Surrogate-model predictions

| formula | theory | remark | work of separation [J/m²] |
|---|---|---|---|
| Pnma TiSi(001) on P42/nmc HgI2(001) | surrogate r²SCAN+rVV10 | this method failed a lab check: work of separation | 0.78 |
| C15 MgCu2(111) on a tetragonal AlInAs2(001) [zincblende (100)] substrate | surrogate r²SCAN+rVV10 | this method failed a lab check: work of separation | 1.62 |
| α-V2C(010) on a trigonal GaPO4(10-12) substrate | surrogate r²SCAN+rVV10 | this method failed a lab check: work of separation | 2.97 |
| R3m Ga3PO7(11-20) on Pnma SrIn2O4(001) | surrogate r²SCAN+rVV10 | - | 2.28 |